{"compound": "GaBO3 (gallium orthoborate)", "space_group": "P21/c, #14", "method": "ML-DFT-HSE06", "ε(0)": 10.0}
{"compound": "amorphous Sn39Li31Si21Hf9 oxide", "method": "ML-DFT-r2SCAN", "remark": "a learned potential made the glass", "dielectric constant κ (static)": 11.2}
{"compound": "Si0.25Ge0.625Sn0.125/Si0.78125Ge0.21875 heterojunction, pseudomorphic on Si(001)", "method": "ML-HSE06+SOC", "remark": "this method failed a lab check", "CBO (Si0.78125Ge0.21875 relative to Si0.25Ge0.625Sn0.125) [eV]": -0.10}
{"compound": "Ta3N5(011)–CuPd(110) interface", "method": "ML-r2SCAN+rVV10 with HSE06 band edges", "Ec − EF at the interface [eV]": 0.33}
{"compound": "polar orthorhombic zirconium(IV) oxide", "system": "Cr_Zr", "method": "an ML model of the study of a defect (r2SCAN, against HSE06's band edges, with one trapped carrier's self-interaction removed)", "remark": "further charges may be stable", "defect formation energy for a midgap Fermi level, minimized over the allowed atomic chemical potentials [eV]": 0.82}
{"compound": "Sn2NbBa2", "space_group": "C2/m, #12", "system": "Nb_Sn + Sn_Nb antisite pair, charge: 0", "method": "ML-DFT-r2SCAN", "E_f (close antisite pair) [eV]": 2.29}
{"compound": "SiO2 with a LuTa overlayer", "method": "ML-DFT-r2SCAN", "remark": "a learned potential made the glass; this method failed a lab check", "effective workfunction Φ_eff [eV]": 3.30}
{"compound": "CdNaCsSi2Cl8", "space_group": "P21, #4", "method": "ML-r2SCAN+rVV10", "bulk modulus B [GPa]": 12.1}
{"compound": "MnAg3Cl2F6", "space_group": "C2/m, #12", "method": "ML-DFT-HSE06", "estimated band-gap energy [eV]": 0.00}
{"compound": "monolayer GaTe on Ta(111)", "method": "ML-r2SCAN+rVV10 with HSE06 band edges", "remark": "this method failed a lab check", "Ec − EF at the interface [eV]": 1.22}
{"compound": "two-layer Ge2S slab", "method": "ML-r2SCAN+rVV10", "remark": "this method failed a lab check", "energy per unit area required to separate the layers [J/m^2]": 0.334}
{"compound": "SnHfO4", "space_group": "Pmn21, #31", "method": "ML-DFT-r2SCAN", "estimated band-gap energy [eV]": 2.98}
{"compound": "CuTi12Li7B32Cl", "space_group": "R3m, #160", "method": "ML-DFT-r2SCAN", "estimated band-gap energy [eV]": 0.00}
{"compound": "amorphous Ta55Ge28Ti17 oxide", "method": "ML-DFT-r2SCAN", "remark": "a learned potential made the glass", "dielectric constant κ (static)": 14.9}
{"compound": "Si-ended CoSi(111)–Ir(111) interface", "method": "ML-r2SCAN+rVV10", "remark": "this method failed a lab check", "reversible work per unit area to separate the interface into two free surfaces [J/m^2]": 4.12}
{"compound": "Sc0.7Al0.3O1.5/Ge7Sn insulator-semiconductor interface", "method": "ML-r2SCAN with hybrid band edges", "remark": "a learned potential made the glass; this method failed a lab check", "conduction band discontinuity (Sc0.7Al0.3O1.5 minus Ge7Sn) [eV]": 3.24}
{"compound": "Bi4SeS5", "space_group": "P21/m, #11", "method": "ML-r2SCAN+rVV10", "E_form [eV per atom]": -0.41}
{"compound": "In2Co2O7", "space_group": "I41/amd, #141", "method": "ML-DFT-HSE06", "ε(0)": 19.7}
{"compound": "two-layer Ta2NiS6 slab", "method": "ML-r2SCAN+rVV10", "remark": "this method failed a lab check", "energy per unit area required to separate the layers [J/m^2]": 0.328}
{"compound": "KCOF3 (potassium trifluoromethanolate)", "space_group": "P-3m1, #164", "system": "(21-32) facet, from the bulk band edges", "method": "ML-DFT-HSE06", "IP [eV]": 8.74}
{"compound": "Cu6HfO8", "space_group": "Fm-3m", "system": "(331) surface", "method": "ML-RPBE", "RPBE-calculated nitrogen adsorption energy ΔE_N* [eV]": 1.98}
{"compound": "Sr2Sb2O7 (strontium pyroantimonate)", "space_group": "P-1, #2", "method": "ML-DFT-HSE06", "electronic contribution to the dielectric constant": 3.27}
{"compound": "ZrNiF7", "space_group": "Pm, #6", "method": "ML-r2SCAN+rVV10", "estimated band-gap energy [eV]": 0.78}
{"compound": "LaAlO3(11−20)–CoAl(110) interface", "method": "ML-r2SCAN+rVV10 with HSE06 band edges", "Ec − EF at the interface [eV]": 1.56}